Approximate values from a learned model for real and hypothetical materials (not first-principles results):

Calculations on a Pd dopant on a Be site in BeSiN2 (beryllium silicon nitride) (space group #156) with ML-r²SCAN (remark: further charges may be stable) yield a trap level E_t − E_v (0/+1) of 1.46 eV.
Calculations on Cmc21 Si2N2O(010) on F-43m ZnTe(111)B with ML-r2SCAN+rVV10 with HSE06 band edges yield a valence-band edge of Si2N2O above that of ZnTe of -1.55 eV.
With an ML model of a learned potential, we obtain for amorphous SiO2–Al2O3–CaO (67.1 mol% SiO2, 26.6 mol% Al2O3, 6.3 mol% CaO) a mass density (ρ) of 2.47 g/cm3.
Calculations on In0.3125Ga0.6875As0.4375P0.5625/GaAs0.8125P0.1875 on GaAs(001) with ML-HSE06 with spin–orbit coupling (remark: this method failed a lab check) yield a conduction-band edge of GaAs0.8125P0.1875 above that of In0.3125Ga0.6875As0.4375P0.5625 of 0.08 eV.
With ML-r2SCAN+rVV10, we obtain for CaCs2S11Sb4Sc2 (space group #63) an E_f of -1.24 eV/atom.
With an ML model of a dielectric-dependent hybrid with spin–orbit coupling, we obtain for the β-(In0.25Ga0.75)2O3/β-(In0.75Lu0.25)2O3 heterojunction on a (010) β-Al0.25Ga1.75O3 substrate (remark: this method failed a lab check) a conduction-band edge of β-In1.5Lu0.5O3 above that of β-In0.5Ga1.5O3 of -0.21 eV.
With ML-r2SCAN+rVV10, we obtain for a CdCu2SSnTe3(010) slab (space group #8) a specific surface energy of 0.56 J/m2.
With an ML model of the study of adsorption in HSE06 (starting from r2SCAN's structures), we obtain for the (131) surface of HfMn2 (space group Cmcm) a H adsorption energy (HSE06) of -1.01 eV.